Estimates only: a machine-learned model predicted what each named method would give, and no value below is a calculation or measurement. Some random noise has been added.

For the cluster binding energy (isolated neutral vacancy and dopants minus the neutral cluster) of a complex of one vacancy and two B and one Si on adjoining lattice sites in Ge (Fd-3m), surrogate HSE06 yields 0.0 eV.
Going by surrogate HSE06, the defect-pair binding energy for substitutional Y on the Si site next to interstitial O in silicon (remark: all defects neutral) should be 1.3 eV.
The surrogate HSE06 number for the interstitial trapping energy (energy before capture minus energy after, neutral charge states throughout) of an extra Al atom between lattice sites attached to the vacancy-dopant cluster N2V in Ge (Fd-3m) is 4.7 eV.
The cluster binding energy (isolated neutral vacancy and dopants minus the neutral cluster) that surrogate HSE06 assigns to a dopant-vacancy complex of composition B3SiV in germanium is 0.0 eV.
If surrogate HSE06 is used for one Hf atom in place of a host Si atom paired with interstitial Nb at nearest-neighbour distance in SiGe, ordered as zinc blende (the real alloy is random), the resulting pair binding strength (energy by which the neutral pair lies below its separate neutral constituents) is about 1.1 eV.
Turning to a single Zn2SeV defect in germanium, the surrogate HSE06 cluster binding energy (isolated neutral vacancy and dopants minus the neutral cluster) amounts to about 4.27 eV.
If you need the complex binding energy (sum of the two neutral formation energies minus that of the neutral pair) for the 1NN complex of Br occupying one Ge site with the N interstitial in SiGe, ordered as zinc blende (the real alloy is random), surrogate HSE06 gives 2.4 eV.
Note on the nearest-neighbour pair of Fe occupying one Ge site and the Ru_i defect in SiGe: binding energy (neutral pair relative to its separate neutral parts, positive if bound) with surrogate HSE06 is 2.1 eV.
